These calculated values have been blurred a little, so none is exact

Compound, Symmetry, System, Method, Result
bulk hexagonal BN, -, Be on B's site next to Be on B's site, approximate HSE06, binding energy when E_F lies at the conduction band's bottom -1.1 eV
monoclinic HfO2, -, substitutional Si on the Hf site and substitutional W on the Hf site on neighbouring sites, approximate HSE06, binding energy (positive if they attract) (Fermi level at the host's own trapped hole's level) 0.31 eV
alpha-quartz SiO2, P3221, nearest-neighbour configuration of the H interstitial and the V_Si defect, approximate HSE06, energy released by the reaction v_Si(-1) + H_i(+1) → v_Si–H_i(0) 4.09 eV
monoclinic Ga2O3, -, N at an O site next to Zn on the Ga site, approximate HSE06, pair binding energy (N_O(+2) + Zn_Ga(0) → N_O–Zn_Ga(+2)) 1.37 eV